Approximate values from a learned model for materials that may not exist:

At the ML-HSE06+SOC level, the In0.5Ga0.5P0.125Sb0.875/Al0.75Ga0.25Sb heterojunction (substrate: CdS0.6875Se0.3125(110)) (remark: this method failed a lab check) shows a hole barrier from the first layer into the second of 0.35 eV. At the ML-HSE06+SOC level, the Zn0.375Mg0.625Se0.375Te0.625/CdSe heterojunction (substrate: InAs(110)) (remark: this method failed a lab check) shows a hole barrier from the first layer into the second of 0.22 eV. At the ML-HSE06+SOC level, the In0.5Ga0.5As/In0.25Al0.6875Ga0.0625As heterojunction (substrate: InAs(001)) (remark: this method failed a lab check) shows a hole barrier from the first layer into the second of 0.25 eV. At the ML-HSE06+SOC level, the In0.25Ga0.75P/GaAs0.375P0.625 heterojunction (substrate: Al0.125Ga0.875P(001)) (remark: this method failed a lab check) shows a hole barrier from the first layer into the second of -0.18 eV. According to ML-HSE06+SOC, Ge/Si0.6875Ge0.28125Sn0.03125 on GaAs(001) (remark: this method failed a lab check) has a hole barrier from the first layer into the second of 0.43 eV. According to ML-HSE06+SOC, In0.5625Al0.1875Ga0.25As/In0.5625Ga0.4375As on InP(001) (remark: this method failed a lab check) has a hole barrier from the first layer into the second of -0.11 eV. At the ML-HSE06+SOC level, Hg0.125Cd0.875Se/Al0.9375Ga0.0625As0.3125P0.6875 on InP(001) (remark: this method failed a lab check) shows a hole barrier from the first layer into the second of -0.18 eV. At the ML-HSE06+SOC level, In0.375Ga0.625As/Al0.0625Ga0.9375As0.625P0.375 on Al0.5Ga0.5As(001) (remark: this method failed a lab check) shows a hole barrier from the first layer into the second of 0.29 eV. At the ML-HSE06+SOC level, the CdS0.625Te0.375/AlAs0.5Sb0.5 heterojunction (substrate: In0.125Al0.875Sb(001)) (remark: this method failed a lab check) shows a hole barrier from the first layer into the second of -0.67 eV. At the ML-HSE06+SOC level, the In0.9375Al0.0625As0.6875Sb0.3125/In0.25Al0.75As0.5625Sb0.4375 heterojunction (substrate: AlSb(001)) (remark: this method failed a lab check) shows a hole barrier from the first layer into the second of 0.15 eV. According to ML-HSE06+SOC, the Al0.9375Ga0.0625As0.5P0.5/In0.75Al0.25P heterojunction (substrate: AlAs(001)) (remark: this method failed a lab check) has a hole barrier from the first layer into the second of -0.13 eV. According to ML-HSE06+SOC, the In0.5625Ga0.4375Sb/In0.375Al0.25Ga0.375Sb heterojunction (substrate: InAs(001)) (remark: this method failed a lab check) has a hole barrier from the first layer into the second of 0.16 eV. At the ML-HSE06+SOC level, the In0.375Ga0.625As/Zn0.25Cd0.125Mg0.625Se heterojunction (substrate: InP(001)) (remark: this method failed a lab check) shows a hole barrier from the first layer into the second of 1.45 eV. At the ML-HSE06+SOC level, the GaSb/In0.5625Al0.4375As heterojunction (substrate: InP(110)) (remark: this method failed a lab check) shows a hole barrier from the first layer into the second of 1.13 eV. At the ML-HSE06+SOC level, the In0.3125Ga0.6875As/In0.3125Al0.6875As0.75Sb0.25 heterojunction (substrate: InP(001)) (remark: this method failed a lab check) shows a hole barrier from the first layer into the second of 0.10 eV. According to ML-HSE06+SOC, In0.875Ga0.125As/In0.625Al0.375Sb on GaSb(001) (remark: this method failed a lab check) has a hole barrier from the first layer into the second of -0.60 eV.